Compound; Symmetry; Method; r2SCAN band gap with spin-orbit coupling [eV]
Lu1 N5 Sn1 W1 Zn2; Cm; ML-r2SCAN+SOC; 1.28
Al3GaSb2Se9; P1; ML-r2SCAN+SOC; 1.93
Ba3 Se2 Te1; C2/c; ML-r2SCAN+SOC; 2.04
Br2Mg(GeO3)2; C2/m; ML-r2SCAN+SOC; 2.28
Hg1 Se3 Zn2; Fdd2; ML-r2SCAN+SOC; 0.80
NaGeP; P63mc; ML-r2SCAN+SOC; 0.92
Cl3 Cs3 I1 Po1; Cmmm; ML-r2SCAN+SOC; 1.40
C4H14CdCl4As2; P21/c; ML-r2SCAN+SOC; 3.86
Lu2 O19 Zr8; Immm; ML-r2SCAN+SOC; 3.58
SrYAuSe3; Cmcm; ML-r2SCAN+SOC; 1.51
K1 Sb3 Sn1; P-1; ML-r2SCAN+SOC; 0.39
Ag1 Ce1 Cs1 O3; Cmcm; ML-r2SCAN+SOC; 1.76